compound & space group & case & functional & result \\
\hline
hexagonal Mo3PbS8 & P-6m2, no. 187 & neutral vacant Mo site, Mo-rich & ML-r2SCAN+rVV10 & energy of formation with atoms fixed at their unrelaxed positions 7 eV \\
cubic TlTe2O6 & Fd-3m, no. 227 & - & ML-r²SCAN & lightness (L*) 37 \\